Estimated by a model fitted to DFT

We ran ML-estimated HSE06 on the 1NN complex of one Pd atom in place of a host Si atom with the Al_Si substitutional defect in diamond cubic Si in Fd-3m (remark: shallow levels aren't counted) and found that its ε(0/-1) above the valence band maximum is 0.69 eV.
We ran surrogate HSE06 on substitutional S on the O sublattice paired with Sn at an In site in bixbyite In2O3 and found that its association energy for S_O(+6) + Sn_In(+1) → S_O–Sn_In(+7) is -1.85 eV.
When a pair made of a substitutional silicon impurity at the oxygen site and the vanadium interstitial in bixbyite Y₂O₃ is calculated with ML-predicted HSE06 (remark: shallow levels aren't counted), the transition level above valence band (+2/+1) is 2.78 eV.
When the H_i defect as a nearest neighbour of Ag occupying one C site in diamond is calculated with surrogate HSE06 (remark: shallow levels aren't counted), the energy of the +1/0 transition above the valence band top is 0.85 eV.
We ran ML-predicted HSE06 on the F_Se-F_Se complex in zinc-blende ZnSe in F-43m and found that its energy gain upon F_Se(-1) + F_Se(+1) → F_Se–F_Se(0) is 1.04 eV.
When a Ga atom occupying an O site beside Cu in place of one Si atom in α-quartz SiO2 is calculated with ML-HSE06 (remark: shallow levels aren't counted), the thermodynamic charge transition level (+1/0) from the valence band is 2.78 eV.
We ran ML-estimated HSE06 on substitutional Ba on the Ga sublattice next to a K interstitial in alpha-GaN and found that its complex binding energy, Ba_Ga(-1) + K_i(+1) → Ba_Ga–K_i(0) is 0.72 eV.
When a nearest-neighbor pair of a Zr_B substitution and Li at a B site in bulk hexagonal BN is calculated with ML-HSE06, the binding energy evaluated at mid-gap is 2.54 eV.
We ran ML-predicted HSE06 on a S atom at an interstitial site beside Ti at a W site in 2H-WS2 in P63/mmc and found that its binding energy evaluated at the conduction band's bottom is 0.3 eV.
When the interstitial Pt atom with charge +1 in SnO in P4/nmm (tetragonal) is calculated with ML-estimated r2SCAN, the migration energy is 0.8 eV.
When a missing oxygen atom beside a strontium atom occupying a silicon site in HfSiO4 in I41/amd is calculated with ML-estimated HSE06, the complex binding energy, Sr_Si(-2) + v_O(0) → Sr_Si–v_O(-2) is 1.2 eV.
We ran estimated DFT (r2SCAN) on diffusion of interstitial vanadium in monoclinic zirconium oxide (4+ charge state) and found that its migration barrier is 2.17 eV.